Approximate values from a learned model

When RbYBe2F8 [C2/m] is calculated with ML-HSE, the ε$_{inf}$ is 1.88.

When MnGe$_3$S$_6$O$_{24}$ [#2] is calculated with ML-r²SCAN+U, the elastic shear modulus is 34.1 GPa.